Machine-learning estimates, not calculations

According to estimated HSE06, the complex formed by a C vacancy and the vanadium interstitial in 4H-SiC [P6₃mc] (remark: shallow levels aren't counted) has a transition level above valence band (+2/+1) of 0.87 eV.